Machine-learning estimates for materials that may not exist (not calculations):

Sr2Pb3SnSe6 [C2/m] was studied in ML-r²SCAN+rVV10, where its lattice vibrational free energy at 100 K equals 7 meV atom⁻¹.

La2Rh6As3 [P-62m] was studied in ML-r2SCAN, where its elastic anisotropy index Aᵁ equals 0.12.

Within ML-r2SCAN, ZrCu4Ag3 [Pmma] is found to have a reflectivity (550 nm) of 59 %.

Within ML-r2SCAN, MoCrNi₆ [Fmmm] is found to have a hyperbolic spectral bandwidth Δ(ħω) of 0.00 eV.

Within ML-r2SCAN, Y₄RhZn₂Th [R-3m] is found to have an interband contribution to ε2 at 0.75 eV of 49.

CrB-type TaB(010) covered by trigonal Co₂AlSi₂(0001) was studied in ML-r²SCAN+rVV10, where its contact potential difference (CPD) equals 0.6 eV.

Within ML-r²SCAN shifted to the HSE06 gap, HgGe₂O₅ [C2/c] is found to have a double refraction for 589 nm light of 0.07.

Within ML-r2SCAN, La₄Ga₁₀Pd₈RhSe₆ [I-43m] is found to have an interband contribution to ε2 at 5 eV of 8.0.

LiMgZnBeTlSe5 [Pc] was studied in ML-r2SCAN, where its cohesive energy of the solid equals 3.3 eV/atom.

Within ML-r²SCAN+rVV10 with HSE06 band edges, Li on Zn's site in ZnFe3S3O [P63/mmc] (in the growth that favours it most) (remark: further charges may be stable) is found to have an E_f(q = 0, EF = E_VBM) of 0.6 eV.

LaY₃Te₆ [Fddd] was studied in ML-r²SCAN+rVV10, where its P-wave velocity VP equals 3.5 km/s.

Within ML-r2SCAN, Co₃Si [I4/mcm] is found to have a highest magnetic moment on any atom of 1.6 Bohr magnetons.

Within ML-r2SCAN, W2GaN [P63/mmc] is found to have a reflectivity (450 nm) of 51 %.

A (0 0 1) slab of BaCuO₂(O₂) [P-1] (from the bulk band edges) was studied in ML-HSE06, where its electron affinity (EA) equals 3.1 eV.

ZrAlFe4SiNi5 [I4mm] was studied in ML-r2SCAN, where its volume-normalised absorption cross-section of a small spherical particle in water over 700–1350 nm equals 4.4 μm²/μm³.

Within ML-r2SCAN, NbAl2 [I41/amd] is found to have a volume-normalised absorption cross-section of a small spherical particle in water over 700–1350 nm of 5.0 μm²/μm³.

C₁₄H₁₀CdN₂O₅ [P2/c] was studied in ML-r²SCAN+rVV10, where its estimated logarithmic volume derivative of the minimum direct bandgap equals 1.3 eV.

Cl₃AuRu₂(SeO₄)₆ [C2/m] was studied in ML-r2SCAN, where its cohesive energy of the solid equals 3.4 eV/atom.

Within ML-r2SCAN, Ba₃Mg₇ [C2/m] is found to have a single-crystal elastic constant C13 of 11 GPa.

Within ML-r²SCAN+rVV10, PtTiTeSe6 [P-31c] is found to have an estimated smallest direct gap of 0.4 eV.

Within ML-r²SCAN+U and HSE06, DyGa₃(BO₃)₄ [R32] is found to have a sub-bandgap reflectance of 0.08.

Mn₂Pt₈Te [C2/m] was studied in ML-r2SCAN, where its Fermi-surface rms average of vF equals 2.6 ×10⁵ m/s.

SrGeF₆ [Fm-3m] was studied in ML-r2SCAN, where its estimated logarithmic volume derivative of the minimum direct bandgap equals -5.0 eV.

Mg₄Zn₃Pd₆W₃ [Cm] was studied in ML-r2SCAN, where its localised surface plasmon Q factor (−ε1/ε2) for 633 nm light equals 0.2.

the Pt₃C (11-23) surface [R-3c] was studied in ML-r2SCAN, where its mean in-plane tensile surface stress equals 2.8 N/m.

Within ML-r²SCAN shifted to the HSE06 gap, In2Mn2O7 [Fd-3m] is found to have an ideal PCE at 0.5 μm absorber thickness (direct transitions only) of 4 %.

Within ML-r²SCAN and PBEsol+U, MnZn₁₆Fe₃Te₁₅S₅ [Cm] is found to have a max. coupling kt² of 0.1 %.

Within ML-r²SCAN+rVV10 shifted to the HSE06 gap, SrCa₂SnS₄ [P2/m] is found to have an index of refraction at 589 nm of 2.6.

Within ML-r2SCAN, LaNiGa₂ [Cmcm] (remark: probably metallic, and in good metals electrons carry most of the heat) is found to have a glass limit of κ_lat of 0.69 W/mK.

Within ML-r2SCAN, the MoCoP (1 0 1) surface [Pnma] is found to have a mean in-plane tensile surface stress of 1.9 N/m.

Within ML-r2SCAN, MnRhSe₂ [P-4m2] is found to have a lowest-energy plasmon of 16 eV.

Within ML-r2SCAN, Sc₃Si₂Ag₂Pt₄Rh₄ [P2/m] is found to have a R at the reflectance dip of 48 %.